ML estimates for possibly hypothetical materials.

We ran ML-DFT (r2SCAN) on Mg<sub>9</sub>ScTaCr (space group Pmmm, No. 47) and found that its elastic constant (C44) is 48 GPa.
We ran ML-r2SCAN+rVV10 on the neutral zirconium vacancy (V<sub>Zr</sub>) in ZrTe<sub>2</sub> (space group P-3m1, No. 164) (under zirconium-rich conditions) and found that its change of net moment is 0.0 μB.